# Surrogate-model predictions for materials that may not exist

crystal; symmetry; case; functional; remark; result
monolayer WSi2N4 on TaSe2; -; -; ML-r2SCAN+rVV10; -; unrelaxed work of separation W_sep 0.31 J/m²
AlAsP (P content 25%)/AlAsSb (Sb content 56.25%), strained to In0.0625Al0.9375As (110); -; -; ML-HSE06 + spin-orbit coupling; this method failed a lab check; conduction band offset (second layer relative to the first layer) -0.11 eV
AgNbO3/LaScO3, strained to LaGaO3 (001); -; -; an ML model of a dielectric-dependent hybrid + spin-orbit coupling; this method failed a lab check; conduction band offset (second layer relative to the first layer) 3.23 eV
B4 Ga6 O15; Pm-3n; -; ML-r2SCAN+rVV10, without spin-orbit coupling, over all directions; -; me* 0.43 mₑ
Nb2 Os21 Pd7 Tc28 Ti5; I4/mmm; -; ML-DFT-r2SCAN; -; heat of formation -0.19 eV atom⁻¹
Al2 As3 Rb3; P21/m; -; ML-DFT-HSE06; -; high-frequency relative permittivity 6.02
Hf1 P1 Zr2; Cmcm; -; ML-r2SCAN+rVV10; -; heat of formation -0.90 eV atom⁻¹
In0.625Al0.25Ga0.125As/In0.125Al0.6875Ga0.1875As0.625Sb0.375, strained to Al0.5Ga0.5As0.25Sb0.75 (001); -; -; ML-HSE06 + spin-orbit coupling; this method failed a lab check; valence band offset (first layer relative to the second layer) -0.16 eV
La2MnAu3Ge4; P-4m2; -; ML-DFT-HSE06; -; estimated electronic band gap 0.00 eV
Sn3 Te5 Zn2; P1; -; ML-DFT-r2SCAN; -; modulus of rigidity (G) 14.1 GPa
cubic K2PdCl6(111) on rhombohedral NiS(11-20); -; -; ML-r2SCAN+rVV10; this method failed a lab check; work of separation 0.41 J/m²
Ac1 Al1 Li2 S4; I-42m; lithium hopping between interstitial positions, ion charge: 2, path: the easiest; ML-r2SCAN on a learned potential's paths; -; barrier height for migration 0.45 eV